Machine-learning estimates for possibly hypothetical materials.

Crystal; Symmetry; System; Method; Remark; Result
Pm-3m YMg(110) on R-3m RbHoS2(0001), fit 2; -; -; ML-r²SCAN+rVV10 with HSE06 band edges; "this method failed a lab check; 4f levels left out"; n-type barrier height 2.93 eV
InAlAs (62.5% In)/CdSSe (43.75% Se) heterostructure grown on InP(001); -; -; ML-HSE06+SOC; this method failed a lab check; conduction band offset Ec(CdS0.5625Se0.4375) − Ec(In0.625Al0.375As) -0.39 eV
NiSn6Y2; Fm-3m; -; ML-r2SCAN; -; ΔEf -0.34 eV atom⁻¹
Ag8BiCa3; R3m; -; ML-r2SCAN; -; bulk modulus B0 67 GPa
Cr12Sb8SeTe3; P3m1; (11-20) facet; ML-r2SCAN; -; specific surface energy 0.80 J/m²
Ag3Ga2P3; P-3m1; (10-11) facet; ML-RPBE; -; ΔE_C (RPBE) 3.74 eV
GeMn3O8; R-3m; -; ML-r2SCAN; -; bulk modulus B0 100 GPa
glassy In0.62Si0.27Al0.11O1.635; -; -; ML-r²SCAN with HSE06's shift; "a learned potential made the glass; this method failed a lab check"; estimated Tauc gap 3.07 eV
Be2Cd2CuO10Zn5; P1; -; ML-HSE06; -; estimated band-gap energy 2.42 eV
Sc4GeO3; P2/c; -; ML-r2SCAN; -; plasma frequency 2.91 eV
Ca5Ni8SbSi6; P4mm; -; ML-r2SCAN; -; estimated band-gap energy 0.00 eV
monolayer SnO on TiS2; -; -; ML-r²SCAN+rVV10; -; energy per unit area to separate the interface into unrelaxed slabs 0.25 J/m²